Surrogate-model predictions

ferroelectric orthorhombic HfO2, first-neighbour pair formed by W at a site normally held by Hf and one W atom in place of a host Hf atom by ML-HSE06 (remark: shallow levels aren't counted) -> transition level above valence band (+2/+1) 3.34 eV
α-Al2O3, Sc_Al substitutional defect immediately neighbouring the I-on-O substitution by ML-HSE06 (remark: shallow levels aren't counted) -> +2/+1 level relative to the VBM 0.88 eV